Properties predicted by machine learning for real and hypothetical materials

compound & space group & functional & predicted band gap [eV] \\
\hline
tetragonal Mg$_{2}$ZrAuN & #123 & ML-r2SCAN & 0.0 \\
cubic TiCuAuIn & #216 & ML-r2SCAN & 0.0 \\